ML-r²SCAN predicts that orthorhombic Ba3Cu2O4Cl2 (Pmma) has a conduction-band effective mass of 1.52 mₑ.
ML-r2SCAN+U gives rhombohedral CuBi2MnO6 (R3) a conduction-band effective mass of 1.18 mₑ.
ML-r²SCAN gives trigonal CaCeV2O8 (P-3m1) a conduction-band effective mass of 25.9 mₑ.
ML-r²SCAN predicts that monoclinic K5TlF6 (C2/m) has a conduction-band effective mass of 1.35 mₑ.
ML-r2SCAN+U gives rhombohedral LiAl2UO6 (R3) a conduction-band effective mass of 7.1 mₑ.
ML-r2SCAN+rVV10 predicts that orthorhombic Cu2P8Se3I2 (Imm2) has a conduction-band effective mass of 0.90 mₑ.
ML-r2SCAN+rVV10 predicts that orthorhombic CaGa2Te4 (Cccm) has a conduction-band effective mass of 0.241 mₑ.
ML-r2SCAN+rVV10 predicts that orthorhombic Sc11Bi7Sb2S30 (Fddd) has a conduction-band effective mass of 0.69 mₑ.
ML-r²SCAN predicts that triclinic Na2Mg(H2P2O7)2·2H2O (P-1) has a conduction-band effective mass of 0.52 mₑ.
ML-r2SCAN+rVV10 gives cubic Rb2LiYI6 (Fm-3m) a conduction-band effective mass of 1.18 mₑ.
ML-r²SCAN predicts that Hf7IrO16 (Pcca) has a conduction-band effective mass of 10.8 mₑ.
ML-r2SCAN+rVV10 gives monoclinic Cs2InAlSe4 (C2) a conduction-band effective mass of 0.37 mₑ.
ML-r²SCAN gives triclinic BaLaMgNbO6 (P-1) a conduction-band effective mass of 2.01 mₑ.
ML-r2SCAN+rVV10 predicts that triclinic Cs2PdCl2Br2 (P-1) has a conduction-band effective mass of 1.65 mₑ.
ML-r2SCAN+rVV10 gives orthorhombic NaCs2CuS2 (Ibam) a conduction-band effective mass of 0.38 mₑ.
ML-r2SCAN+U+rVV10 gives monoclinic Ru3Se2S4O24 (P2_1) a conduction-band effective mass of 20.5 mₑ.
ML-r2SCAN+U predicts that tetragonal KFeI3 (P4_2/nmc) has a conduction-band effective mass of 8.6 mₑ.
ML-r2SCAN+U gives monoclinic Rb6Na3V11O5F37 (C2/c) a conduction-band effective mass of 23.9 mₑ.
ML-r²SCAN predicts that KAgReF6 (P-31c) has a conduction-band effective mass of 3.5 mₑ.
ML-r²SCAN gives NbI2Cl2 (Immm) a conduction-band effective mass of 2.36 mₑ.
ML-r2SCAN+rVV10 gives monoclinic NaCdBr2Cl (P2_1/m) a conduction-band effective mass of 0.40 mₑ.
ML-r²SCAN predicts that monoclinic Rb2MgB2O5 (C2/c) has a conduction-band effective mass of 0.51 mₑ.
ML-r²SCAN predicts that monoclinic Cu2SbAlSe2S2 (P2/c) has a conduction-band effective mass of 0.57 mₑ.
ML-r²SCAN predicts that SrAgAsO4 (Cmcm) has a conduction-band effective mass of 0.39 mₑ.